Surrogate-model predictions

The 1NN complex of Fe substituting for Ga with B occupying one Ga site in zinc-blende GaAs was studied in ML-predicted HSE06, where its binding energy (positive if they attract) (B_Ga(0) + Fe_Ga(0) → B_Ga–Fe_Ga(0)) equals 0.02 eV.

The N_O-Na_i complex in bixbyite Y2O3 was studied in ML-estimated HSE06, where its binding energy of the neutral pair equals 3.51 eV.

Ba occupying one Ga site next to Ge occupying one Ga site in α-GaN was studied in surrogate HSE06, where its binding energy (positive if they attract) (between neutral defects) equals 2.81 eV.

Within surrogate HSE06, the O_In-Si_Ga pair in InGaZnO4 in P2/m (an ordered alloy) is found to have an equilibrium binding energy at the valence band's top of -0.22 eV.

A Si interstitial beside a Co_i interstitial in silicon was studied in ML-predicted HSE06, where its pair binding energy for a Fermi level at the conduction band's bottom equals 1.71 eV.

The Se_Ge substitutional defect immediately neighbouring the Sb_Ge substitutional defect in germanium was studied in estimated HSE06, where its binding energy (positive if they attract) (between neutral defects) equals 0.34 eV.

A complex of Sb in place of one Ga atom and a Be_i interstitial in β-Ga2O3 in C2/m was studied in ML-estimated HSE06, where its binding energy (positive if they attract) (Sb_Ga(+2) + Be_i(+2) → Sb_Ga–Be_i(+4)) equals -1.32 eV.

The B_Zr-N_O complex in monoclinic ZrO2 was studied in ML-estimated HSE06, where its pair binding energy for a Fermi level at the host's own trapped hole's level equals 3.36 eV.

Within ML-predicted HSE06, Y occupying one Si site directly beside one K atom in an interstitial position in α-quartz SiO2 is found to have a binding energy (positive if they attract) (Y_Si(+1) + K_i(+1) → Y_Si–K_i(+2)) of 0.33 eV.

Within ML-predicted HSE06, Ge on Ga's site next to Zn on Ga's site in In0.5Ga0.5As, with In and Ga in alternate (001) planes (the real alloy is mostly random) is found to have a binding energy (positive if they attract) (Ge_Ga(+1) + Zn_Ga(-1) → Ge_Ga–Zn_Ga(0)) of 0.27 eV.

Within ML-HSE06, the Be interstitial in the first coordination shell of the N-on-C substitution in 4H-SiC in P63mc is found to have a binding energy (positive if they attract) (N_C(+1) + Be_i(0) → N_C–Be_i(+1)) of 0.39 eV.

Ca replacing an In atom paired with an extra, interstitial Li atom in zinc-blende InP was studied in ML-predicted HSE06, where its binding energy with the Fermi level at the valence band's top equals 0.42 eV.